La5AlS8 [I-4], at 300 K / ML-r2SCAN / specific-heat-weighted anharmonic phonon linewidth in percent of frequency: 4.56
ordered Li2TlBiSe0.5S3.5 [Pmn21, no. 31], at 300 K / ML-r²SCAN+rVV10 / specific-heat-weighted anharmonic phonon linewidth in percent of frequency: 4.85
SrTe3O8 [C2/c, no. 15], at 300 K / ML-r2SCAN / specific-heat-weighted anharmonic phonon linewidth in percent of frequency: 2.02
K9Sm3Si12O32F2 [P-1, no. 2], at 300 K / ML-r²SCAN+rVV10 / specific-heat-weighted anharmonic phonon linewidth in percent of frequency: 3.72
Sr3GaN3 [P4/mmm, no. 123], at 300 K / ML-r2SCAN / specific-heat-weighted anharmonic phonon linewidth in percent of frequency: 2.55
CsKS [Pnma, no. 62], at 300 K / ML-r²SCAN+rVV10 / specific-heat-weighted anharmonic phonon linewidth in percent of frequency: 5.27
Ca2Ta3O9 [P21, no. 4], at 300 K / ML-r²SCAN+U / specific-heat-weighted anharmonic phonon linewidth in percent of frequency: 2.54
BaMn2FeSn2O9 [P-1, no. 2], at 300 K / ML-r²SCAN+U / specific-heat-weighted anharmonic phonon linewidth in percent of frequency: 2.93
RaSrGaGeN [P21/m], at 300 K / ML-r²SCAN+rVV10 / specific-heat-weighted anharmonic phonon linewidth in percent of frequency: 1.82
K4Na4ZnCdP4 [P-1], at 300 K / ML-r²SCAN+rVV10 / specific-heat-weighted anharmonic phonon linewidth in percent of frequency: 4.59
BeFe2Ag2Ge3Se6 [Cm, no. 8], at 300 K / ML-r2SCAN / specific-heat-weighted anharmonic phonon linewidth in percent of frequency: 3.84
Mg2V3O8 [P1, no. 1], at 300 K / ML-r²SCAN+U / specific-heat-weighted anharmonic phonon linewidth in percent of frequency: 2.18